Estimates, from a fitted model

# ML-estimated atomic volume [Å^3]; ML-estimated indentation hardness [HV]; ML-estimated coefficient of linear thermal expansion [ppm/°C]; ML-estimated melting point [K]; ML-estimated modulus of elasticity [GPa]
P2₁/c VAgP₂O₇, 11.80 727 9.3 1300 102
Ni3CoHO4, 9.04 670 13.8 1500 162
P2₁/m SrGaClO₂, 17.80 337 13.6 1500 78
CsGeSe, 35.2 143 25.0 950 26.3
Yb4Ta7Ge8, 18.53 728 9.6 2000 164
Ba₂VSi₃, 25.5 478 11.8 1500 82
P2₁/c V₂ZnFe₂H₂O₁₀, 10.93 637 8.3 1200 116
P2₁/c NaMnB₄O₆F₃, 10.73 466 13.2 1000 83